Machine-learning estimates, not calculations

According to estimated HSE06, La on Al's site next to Li on Al's site in α-Al2O3 (remark: shallow levels aren't counted) has a E_C − ε(+2/+1) of 7.82 eV. According to estimated HSE06, a complex of Li in place of one Hf atom and Mn on the Hf site in monoclinic HfO2 (remark: shallow levels aren't counted) has a transition level below conduction band (-1/-2) of 3.94 eV. At the estimated HSE06 level, an As atom occupying a La site next to a C atom occupying an O site in hexagonal La2O3 (remark: shallow levels aren't counted) shows a CBM-referenced depth of ε(-4/-6) of 0.3 eV. At the surrogate HSE06 level, an extra, interstitial H atom next to a K interstitial in monoclinic Ga2O3 (remark: shallow levels aren't counted) shows a distance of the +2/0 level below the conduction band of 0.07 eV. According to surrogate HSE06, the Ba_Zr-Y_Zr pair in monoclinic ZrO2 (remark: shallow levels aren't counted) has a ε(-1/-3) measured down from the conduction band edge of 3.34 eV.